Predictions of a model fitted to DFT for materials that may not exist (not first-principles results).

GeLa<sub>8</sub>O<sub>3</sub>Te<sub>3</sub> [R-3m] | ML-r²SCAN+rVV10 | Poisson ratio 0.279
Al<sub>7</sub>Cu<sub>7</sub>Fe<sub>13</sub>Ir<sub>3</sub>Sc<sub>14</sub> [P4/mmm] | ML-DFT (r2SCAN) | Poisson ratio 0.288
Ag<sub>2</sub>As<sub>4</sub>Cu<sub>3</sub>La<sub>8</sub>S<sub>2</sub>Te<sub>8</sub> [Pmm2] | ML-r²SCAN+rVV10 | Poisson ratio 0.287
CaGaPd<sub>2</sub> [P6<sub>3</sub>/mmc] | ML-DFT (r2SCAN) | Poisson ratio 0.298
O<sub>13</sub>Sn<sub>4</sub>Ta<sub>2</sub>Zr<sub>2</sub> [P1] | ML-DFT (r2SCAN) | Poisson ratio 0.229
Co<sub>10</sub>IrPd<sub>6</sub>Tl<sub>2</sub> [Fmmm] | ML-DFT (r2SCAN) | Poisson ratio 0.351
Al<sub>15</sub>Co<sub>17</sub> [Pm-3m] | ML-DFT (r2SCAN) | Poisson ratio 0.211
MgPd<sub>6</sub>Sc [P4/mmm] | ML-DFT (r2SCAN) | Poisson ratio 0.354